Estimates, from a fitted model

ML-estimated high-frequency dielectric constant
Ca₈Al₃CuO₂F₂₃: 2.04
BiSbTeS₂: 21.4
ytterbium lutetium samarium sulfide (Yb₀.₉₉Lu₀.₀₁SmS₃): 7.3
Al₀.₆₄In₀.₁₃Ga₀.₂₃C₀.₀₄N₀.₉₆: 4.58
Rb4CaO3: 2.97
NaFe0.45Sn1.55O4: 3.49
lithium manganese niobium selenide (LiMn₃NbSe₆): 9.1
Al₀.₁₂Ga₀.₃₈In₀.₅P₀.₉₄As₀.₀₆ (F4̄3m): 9.1
Zn2GeS2Se2: 6.1
erbium thulium oxide (ErTmO₃): 3.72
Rb₃NdMo₄Se₅S₁₈: 5.7
Fe2W3O8: 5.7
Rb4Ni7As6O24: 3.08
In₄Co₂CuRh₂S₁₂: 10.3
copper palladium oxide (Cu₂PdO₄): 8.2
La0.64In0.104Ge0.026Ga0.23N: 7.2
potassium sulfide (KS₃): 4.19
Mn₃Ag₁₂Sb₄S₈O₁₈: 5.3
Ca2ZnCoO4: 3.96
rubidium lead chloride (Rb₃PbCl₇): 2.87
lead bromide (PbBr₄): 4.84
aluminum sulfide (AlS): 5.9
PN7: 2.76
Cs₀.₁₅Li₀.₈₅NbGeO₅: 3.73
potassium dysprosium niobium oxide (KDyNb₄O₁₂): 4.67
strontium cadmium oxide (Sr₂CdO₃): 4.01
Al₀.₄₁Ge₀.₀₃Ga₀.₁₆₈In₀.₃₉₂N: 5.1
SrLaPrO4: 4.17
BeTl3In2BS7: 6.1
scandium mercury sulfide (Sc₂HgS₄) (Fd3̄m): 6.8
LiMn₂PS₄: 5.7
lutetium thulium sulfide (LuTm₃S₆): 5.9